Estimates, from a fitted model

compound | ML-estimated rigidity [GPa]
Cr2TaSbO8 = 110
Na3Sr3Si2Cl17 = 10
SiP3 = 43
Pd(BrCl3)2 [P2_1/c] = 5.6
Tm2BiAu2 = 33
RbSc3 = 11
MgNiO2 = 110
Nb2AlN = 110
NaSrBrF2 = 22
Ga0.01Fe0.99F3 = 34
Ga0.04Cu2Ge0.96Se3 = 22
CoC = 120
HoEr3Sb3As = 43
Cr2GeN = 80
Nb0.97Ta0.03C0.969 = 200
Ti3Si0.63Ge0.37C2 = 140
La2SrAl2O7 = 100
K2Hg7Ni3 = 16
Mn5La = 41
Ga0.08Al0.72Co6.32W0.88 [Pm-3m] = 100
Y2Zr2O7 pyrochlore = 90
Nb12Cr3Pd3Rh6Au = 69
Fe0.8015La0.1414O = 50
CdFe6P4 = 80
Ti2AlC0.17Zn0.83 = 67
SrEuSi = 23
Cu19Sb12 [C2] = 34
Re3B6.8Ga0.2 = 250
Cd2Si = 33
Ba2GeO4 = 34
CeMgGa5O10 = 64
TiZrW2Pb2O10 = 51